At the ML-r²SCAN+rVV10 level, a TaSi2 (10-11) (P6_422)/InGaO3 (11-20) (P6_3/mmc) stack (remark: this method failed a lab check) shows a work of separation of 2.06 J/m².
According to ML-r²SCAN, the PtTc/a-Al2O3 interface (remark: a learned potential made the glass) has a unrelaxed work of separation of 1.71 J/m².